Output of a DFT surrogate for known or invented materials:

With ML-r2SCAN meta-GGA, we obtain for Si₂Ti₉Au (space group P4/mmm, tetragonal) a shear modulus of 69 GPa.

With ML-r2SCAN+U, we obtain for KAg₂₃Ni₇InF₄₈ (space group P1̄, triclinic) a shear modulus of 14 GPa.

With ML-r2SCAN meta-GGA, we obtain for MgZnSi2SbP3 (space group P1) a shear modulus of 40 GPa.

With ML-r2SCAN meta-GGA, we obtain for Ca₂SrSbN (space group P4/mmm, tetragonal) a shear modulus of 48 GPa.